Machine-learning estimates, not calculations

When Hf on the W site paired with a Na_W substitution in 2H-WS2 (P63/mmc) is calculated with ML-HSE06 (remark: shallow levels aren't counted), the position of the 0/-1 level above the VBM is 0.12 eV.

We ran ML-HSE06 on the C_Ti substitutional defect in the first coordination shell of the H interstitial in rutile TiO2 (P42/mnm) (remark: shallow levels aren't counted) and found that its +2/+1 thermodynamic level (from VBM) is 0.38 eV.

When Ca on B's site next to Ti on B's site in BN (F-43m) is calculated with surrogate HSE06 (remark: shallow levels aren't counted), the 0/-1 thermodynamic level (from VBM) is 4.59 eV.

We ran ML-HSE06 on a N interstitial beside a H atom at an interstitial site in HfO2 (Pca21) (remark: shallow levels aren't counted) and found that its ε(+3/+2) above the valence band maximum is 1.67 eV.

We ran estimated HSE06 on the first-neighbour pair formed by Sn on the Si sublattice and one Sn atom in place of a host Si atom in α-quartz SiO2 (remark: shallow levels aren't counted) and found that its thermodynamic -1/-2 level above the valence band is 6.69 eV.

We ran ML-predicted HSE06 on Y in place of one Ga atom beside substitutional Re on the Ga sublattice in wurtzite GaN (remark: shallow levels aren't counted) and found that its +1/0 thermodynamic level (from VBM) is 2.52 eV.

When Re on Si's site next to interstitial K in zinc-blende SiGe (an ordered alloy) is calculated with ML-HSE06 (remark: shallow levels aren't counted), the transition level for +1/0 relative to the VBM is 0.67 eV.

When a Ge_Hf substitution beside Al at a Zr site in HfZrO4 (Pc) (an ordered alloy) is calculated with ML-estimated HSE06 (remark: shallow levels aren't counted), the +1/0 ionization level above the VBM is 0.81 eV.